Within ML-r²SCAN, Fe5Co2Si5 in #123 is found to have a Young's modulus of 322 GPa.

La2MgPtO6 in C2/m was studied in ML-r²SCAN, where its r2SCAN gap without the coupling equals 2.61 eV.